Estimated by a model fitted to DFT

At the ML-HSE06 level, a nearest-neighbor pair of a S_O substitution and Mg in place of one In atom in bixbyite In2O3 shows a pair binding energy (Mg_In(-1) + S_O(+4) → Mg_In–S_O(+3)) of 2.6 eV.